Surrogate-model predictions for materials that may not exist (not first-principles results)

## glassy Al0.53Si0.28Y0.19O1.32N0.21
an ML model of a learned potential results
density (d): 3.32 g cm⁻³

## Al2CdTe4(103) surface (space group I-42m)
ML-r²SCAN+rVV10 results
surface formation energy: 0.51 J/m^2

## MoCdSr2O6 (space group Pmmn)
ML-HSE06 with spin-orbit coupling where it matters, over all directions results
CBM effective mass: 1.82 m_0

## CdBr2 (0001) (P6_3mc) [4H polytype]/Ba2PdF6 (100) (Cmce) interface, lattice match 2
ML-r²SCAN+rVV10 with HSE06 band edges results
valence band offset E_v(CdBr2) − E_v(Ba2PdF6): -0.45 eV

## V(110) on LiYF4(101) (scheelite structure)
ML-r²SCAN+rVV10 results
remark: this method failed a lab check
work of separation: 0.77 J/m^2

## In2BaO4 (space group Pnma)
ML-r²SCAN, without spin-orbit coupling, over all directions results
CBM effective mass: 0.28 m_0

## β-(AlxGa1−x)2O3 (x = 0.75)/β-(AlxGa1−x)2O3 (x = 0.625) heterojunction (substrate: β-Al0.5In0.25Ga1.25O3(010))
an ML model of a dielectric-dependent hybrid + spin-orbit coupling results
remark: this method failed a lab check
conduction band offset E_c(β-Al1.25Ga0.75O3) − E_c(β-Al1.5Ga0.5O3): -0.18 eV

## largely disordered Cd3Al on a-ZrO2
ML-r2SCAN results
remark: a learned potential made the glass; this method failed a lab check
Φ_m,eff: 3.70 eV

## Y3Mg4ScHg2Te12 (space group P-1)
ML-r2SCAN results
electronic dielectric constant: 8.3

## UTl3F7 (space group Imm2)
ML-r²SCAN and HSE06 results
electronic dielectric constant: 2.94

## glassy Se50S33Ge17
ML-r2SCAN results
remark: a learned potential made the glass
zero-frequency dielectric constant: 6.48

## MoSb3(011) surface (space group Pnma)
ML-r2SCAN results
surface formation energy: 0.59 J/m^2

## BiLaSrBaO6 (space group P222)
ML-r2SCAN results
shear modulus μ: 51 GPa

## Al4N2Te2Se (space group C2/m)
ML-r2SCAN results
static dielectric constant: 11.1

## BAlAsP (space group R3m)
ML-r2SCAN results
optical dielectric constant calculated with r2SCAN: 9.2

## Cu (111) (Fm-3m)/ZrO2 (111) (Fm-3m) interface
ML-r²SCAN+rVV10 results
remark: this method failed a lab check
work of separation: 0.90 J/m^2

## CaP2S6 (space group C2/c)
ML-r²SCAN+rVV10 results
static dielectric constant: 8.2

## Zr3La4O12 (space group P1), Al_Zr center
ML-r²SCAN with HSE06 band edges results
remark: further charges may be stable
trap level E_t − E_v (0/1−): 1.35 eV

## TcIn2Ta4Na9O22(01-12) surface (space group P-3m1), from the bulk band edges
ML-HSE06 results
valence band maximum below the vacuum level: 5.91 eV

## monolayer GaTe on RhTe2
ML-r²SCAN+rVV10 results
unrelaxed work of separation W_sep: 0.28 J/m^2

## BiGaCa2S5 (space group Pnma)
ML-r²SCAN+rVV10 results
predicted band gap E_g: 2.39 eV

## Zr2V2Rh (space group I4/mmm), (102) surface
ML-RPBE results
adsorption energy of atomic hydrogen at the GGA-RPBE level: -0.92 eV

## glassy SrO-La2O3-GeO2-SiO2 (molar ratio 65.5:13:12.4:9)
ML-r²SCAN+rVV10 results
remark: a learned potential made the glass
formation energy: -3.11 eV per atom

## amorphous Zn51Mg30Cu19 oxide
ML-r²SCAN+rVV10 results
remark: a learned potential made the glass
mass per unit volume: 4.73 g cm⁻³